rhombohedral WS2 [R3m], palladium dopant on a tungsten site (PdW), growth conditions most conducive to defect formation by ML-r²SCAN+rVV10 with HSE06 band edges (remark: further charges may be stable) -> energy of defect formation with the Fermi level at the gap centre 3.06 eV
Os(0001)/LaPO4(010) (monazite structure) stack by ML-r²SCAN+rVV10 with HSE06 band edges -> Schottky barrier to the conduction band 3.80 eV
orthorhombic Sc2S3 [Fddd], zirconium dopant on a scandium site (ZrSc) by an ML model of the study of a defect (r²SCAN, against HSE06's band edges) (remark: further charges may be stable) -> formation energy of the defect with the Fermi level at mid-gap, under growth conditions that favour it -0.74 eV
amorphous Nb–In–Ge–Se (15 at.% Nb, 12 at.% In, 17 at.% Ge and 56 at.% Se) by ML-r²SCAN+rVV10 (remark: a learned potential made the glass) -> density 5.08 g/cm^3
tetragonal Cu4ZrFe3 [P4/mmm] by ML-r²SCAN -> B_0 146 GPa
Tl(0001)/Si-terminated CoSi(111) (FeSi structure) stack by ML-r²SCAN+rVV10 (remark: this method failed a lab check) -> ideal work of separation (W_sep) 1.59 J/m²
Cd3CaBi2O9 [P-3m1] by ML-HSE -> predicted band gap 0.36 eV
cubic PtP2 [Pa-3], sulfur dopant on a phosphorus site (SP) by ML-HSE (remark: further charges may be stable) -> (0/+) CTL above the VBM 1.47 eV
Ba2Sr6YbS9 [P-31m] by ML-HSE -> predicted band gap 1.59 eV
monoclinic ordered Zn0.5Cd0.5SiF6 [P21] by ML-r²SCAN -> E_f -3.10 eV/atom
tetragonal GdIrSiGe [P4/nmm] by ML-r²SCAN -> G-modulus 64 GPa
monoclinic Ba3CoNb2O9 [P21/c] by ML-r²SCAN+U -> hole effective mass 7.6 m₀
tetragonal SrZnSi2P4 [I-4] by ML-r²SCAN -> hole effective mass 0.55 m₀
junction between β-In0.5Al0.5GaO3 and β-Al0.25In0.5Ga1.25O3 on β-Al0.5Ga1.5O3(001) by an ML model of a dielectric-dependent hybrid + SOC (remark: this method failed a lab check) -> electron barrier from β-Al0.5In0.5GaO3 into β-Al0.25In0.5Ga1.25O3 -0.15 eV
triclinic Cr6TeO12 [P-1], (101) facet by ML-r²SCAN -> VBM depth below vacuum 5.32 eV
ZrNi3/ZnO(000-1) interface by ML-r²SCAN with HSE06 band edges (remark: this method failed a lab check) -> Schottky barrier to the conduction band 0.14 eV
monoclinic Ca(PCO)2 [C2/c], lithium dopant on a calcium site (LiCa) by ML-DD-RSH-CAM (remark: further charges may be stable) -> (−/0) CTL above the VBM 0.81 eV
rhombohedral Zn2MnV3O8 [R-3m] by ML-r²SCAN+U and HSE06 -> electronic contribution to the dielectric constant 4.74
hexagonal Ti [P63/mmc], dilute limit of Zr doping by ML-r²SCAN -> enthalpy of solution from the pure element 0.32 eV
Fe6Ag6Hg8Rh [C2] by ML-r²SCAN -> plasma energy ħω_p 4.32 eV
triclinic Ce2Ni3Ge5 [P1] by ML-r²SCAN -> plasma energy ħω_p 1.87 eV
triclinic Ti2S(PS4)2 [P-1] by ML-HSE -> electronic contribution to the dielectric constant 5.67
triclinic Y2MnGe6Pd8Rh4 [P-1], (001) facet by ML-r²SCAN -> E_vac − E_F 4.19 eV
orthorhombic Pd5PtAu6 [Immm] by ML-r²SCAN -> predicted band gap 0.00 eV
Nb [Im-3m], dilute Ta solute by ML-r²SCAN -> enthalpy of solution from the pure element -0.01 eV
hexagonal In2S [P63/mmc] by ML-r²SCAN+rVV10 -> predicted band gap 0.00 eV
Zn7TlSe [P4/nmm] by ML-r²SCAN -> room-temperature resistivity 21.4 μΩ-cm
SrCuSn4O10 [P4/ncc], at 300 K by ML-r²SCAN -> lattice thermal conductivity κ_l in the absence of isotopic disorder 5.2 W m-1 K-1
1L α-In2Se3 (octahedral In down)/ZrN(100) interface by ML-r²SCAN+rVV10 with HSE06 band edges (remark: this method failed a lab check) -> Schottky barrier to the conduction band -0.46 eV
cubic Zn [Fm-3m], dilute limit of Sn doping by ML-r²SCAN -> enthalpy of solution from the pure element 0.84 eV
orthorhombic YHf15N8 [Imm2] by ML-r²SCAN -> room-temperature resistivity 67 μΩ-cm
monoclinic MnCu7Al2Si2 [P2/c], (100) facet by ML-r²SCAN -> surface energy 1.22 J/m²